ML estimates for real and hypothetical materials (not calculations).

ML-r2SCAN predicts that PdPtSe2 (P42/m) has an estimated E_gap of 0.04 eV. ML-r2SCAN+rVV10 gives the molybdenum disilicide-type MoSi2(110)–Ag(001) interface (remark: this method failed a lab check) a work of separation of 2.11 J m⁻². ML-r2SCAN+rVV10 predicts that a-La0.35Ca0.3Si0.19Al0.16O1.445 (remark: a learned potential made the glass) has a Young's modulus of 79 GPa. ML-r2SCAN with HSE06's shift predicts that a-Ga36Se35Te29 (remark: a learned potential made the glass; this method failed a lab check) has an estimated optical band gap (Tauc) of 1.16 eV. an ML model of the study of adsorption in HSE06+D4 (starting from r2SCAN's structures) gives the SmScTa2C4(010) surface (P21/c) a H adsorption energy (HSE06+D4) of -1.23 eV. ML-r2SCAN gives GdCuAs2 (P4/nmm) a plasma frequency ωp of 5.11 eV. ML-r2SCAN+rVV10 with HSE06 band edges gives the IrO2(110)–1L antimonene interface (remark: this method failed a lab check) an n-type SBH of 0.81 eV. ML-r2SCAN predicts that Li solute in Ir at 450 K has a GB segregation free energy of -0.40 eV.